These calculated values have been blurred a little, so none is exact.

The predicted reversible work per unit area to separate the interface into two free surfaces for the RuO2(101)–Pd(111) interface, using approximate r2SCAN+rVV10, is 2.58 J m-2.
The value we adopt for the approximate r2SCAN+rVV10 reversible work per unit area to separate the interface into two free surfaces of the Hf-terminated SrHfO3(010)–Mo(110) interface (remark: this method failed a lab check: a work of adhesion's change between two substrates) is 1.7 J m-2.
Note that the approximate r2SCAN+rVV10 work per unit area to separate the interface into two free surfaces for P212121 Ag2GeO3(010) on Cmc21 Si2N2O(110) is 3.0 J m-2.
With exchange and correlation described by approximate r2SCAN+rVV10, the work per unit area to separate the interface into two free surfaces for I4/mmm TiAl3(001) on P63/mmc Zr3Al3C5(0001) is 3.13 J m-2.
In approximate r2SCAN+rVV10, the work per unit area to separate the interface into two free surfaces associated with In(110) [I4/mmm] on AuI(001) [P42/ncm] (remark: this method failed a lab check: work of separation) is 0.38 J m-2.
In the case of Fm-3m Pt(100) on P4/n SrBr2(001) (remark: this method failed a lab check: work of separation), the work per unit area to separate the interface into two free surfaces from approximate r2SCAN+rVV10 is 0.92 J m-2.
Question: For Pd2B(110) [Pnnm] on SrMg2N2(0001) [P-3m1] (remark: this method failed a lab check: work of separation), what is the work per unit area to separate the interface into two free surfaces in approximate r2SCAN+rVV10? Answer: 1.5 J m-2.
For the SrO-terminated SrTiO3(001)–K(110) interface (remark: this method failed a lab check: a work of adhesion's change between two substrates), the reversible work per unit area to separate the interface into two free surfaces expected from approximate r2SCAN+rVV10 is 0.53 J m-2.
Based on approximate r2SCAN+rVV10, the work per unit area to separate the interface into two free surfaces for MoTe2(001) [P21/m] on YSi2(11-20) [P6/mmm] is estimated at about 0.33 J m-2.
The table lists the approximate r2SCAN+rVV10 work per unit area to separate the interface into two free surfaces for CaH2(100) [Pnma] on InGaN2(110) [Pmc21] [wurtzite (10-10)] as 1.79 J m-2.
In this work, the work per unit area to separate the interface into two free surfaces for VTc(100) [Pm-3m] on MnPS3(001) [C2/m] (remark: this method failed a lab check: work of separation) at the approximate r2SCAN+rVV10 level is about 2.6 J m-2.
Modelling P-4m2 AlInP2(100) [zincblende (110)] on P42/mnm Bi2MgO6(110) with approximate r2SCAN+rVV10, one finds that the work per unit area to separate the interface into two free surfaces is about 4.2 J m-2.
Checked the approximate r2SCAN+rVV10 work per unit area to separate the interface into two free surfaces for Ru2B3(10-10) [P63/mmc] on HfSiO4(100) [I41/amd] (remark: this method failed a lab check: work of separation) and got about 0.82 J m-2.
The approximate r2SCAN+rVV10 number for the reversible work per unit area to separate the interface into two free surfaces of the Mg-terminated KMgF3(001)–Pd(001) interface (remark: this method failed a lab check: a work of adhesion's change between two substrates) is 0.91 J m-2.
Going by approximate r2SCAN+rVV10, the reversible work per unit area to separate the interface into two free surfaces for the MgWO4(−111)–Sn(100) interface (remark: this method failed a lab check: a work of adhesion's change between two substrates) should be about 0.4 J m-2.
The approximate r2SCAN+rVV10 work per unit area to separate the interface into two free surfaces for P42/mnm RuO2(110) on I41/amd WB(001) is about 2.9 J m-2.
Applied to Ta3S2(010) [Aem2] on BaH2(100) [Pnma] (remark: this method failed a lab check: work of separation), approximate r2SCAN+rVV10 gives the work per unit area to separate the interface into two free surfaces as about 0.89 J m-2.
